# Properties predicted by machine learning for materials that may not exist (not calculations)

Calculations on Na3HS2O8 in C2/c with ML-r²SCAN yield a shear modulus G of 22 GPa.